Estimated by a model fitted to DFT

## ferroelectric orthorhombic HfO₂, Si–N complex (Si_Hf–Nᵢ)
estimated HSE results
remark: shallow levels aren't counted
transition level above valence band (+1/-1): 2.76 eV

## SiC [No. 186], migration of the Cr_C–v_C pair, 4H, charge state 0
ML-estimated HSE results
migration barrier: 5.12 eV